A fitted model's guesses (not simulated directly)

ML-DFT (r2SCAN) run on La10ZrGe3Bi4 in P1, no. 1 finished: mean atomic volume = 32.3 A^3/atom